Surrogate-model predictions

Compound & Method & Remark & Work of separation [J m-2] \\
\hline
P42/mnm Ti2N(110) on Fm-3m Na2Te(111) & ML-predicted r²SCAN+rVV10 & this method failed a lab check: work of separation & 0.9 \\
Sn(110) with an IrO₂(110) overlayer & ML-predicted r²SCAN+rVV10 & - & 2.2 \\
C2221 Y3TaO7(010) on P6/mmm Li3N(10-10) & ML-predicted r²SCAN+rVV10 & - & 1.9 \\
VFeSb(110) with an AlInP₂(112) [zincblende (110)] overlayer & ML-predicted r²SCAN+rVV10 & - & 2.5 \\
MgMoO₄(010) with a NiAl(111) overlayer & ML-predicted r²SCAN+rVV10 & this method failed a lab check: work of separation & 0.7 \\
YbHg(100) with a Zn(0001) overlayer & ML-predicted r²SCAN+rVV10 & - & 2 \\
Ca₃AsN(110) with an InGaO₃(0001) overlayer & ML-predicted r²SCAN+rVV10 & - & 1.8 \\
cubic TaN(100) with a Bi₂Ir₂O₇(100) overlayer & ML-predicted r²SCAN+rVV10 & - & 2.2 \\